Crystal; Space group; Functional; Result
Nb8Si3Mo6W3; Cmmm; ML-r²SCAN; ΔHf -0.29 eV per atom
Zr/Ge(111) stack; -; ML-r²SCAN; interfacial energy per unit area (γ_int) -2.09 J m-2